Task: estimate the ML-r²SCAN result for Al1 Cu2 Y4 Zn1 (R-3m).
Answer: ΔHf -0.3 eV per atom

Q: What does ML-HSE give for PH4BAsO4F (Cc)?
A: The high-frequency relative permittivity is 2.4.